A fitted model's guesses for real and hypothetical materials (not simulated directly).

Calculations on CaPt2Zn2 in I4/mmm with ML-r²SCAN yield a reflectance (450 nm) of 53.3 %.
Calculations on Rh₃Zn₅ intermetallic in R3̄ with ML-r²SCAN yield a resistivity times mean free path along worst axis of 21.7 ×10⁻¹⁶ Ω m².